Machine-learning estimates, not calculations

According to estimated HSE, the complex formed by a phosphorus-on-zinc substitution and a tantalum-on-zinc substitution in zinc-blende ZnS in F4̄3m has a pairing energy for neutral pair from neutral constituents (isolated defects minus complex) of 1.55 eV.
According to estimated HSE, Na on Sn's site next to Nb on Sn's site in rutile SnO2 in P42/mnm has a pairing energy for Fermi energy at mid-gap (isolated defects minus complex) of 1.75 eV.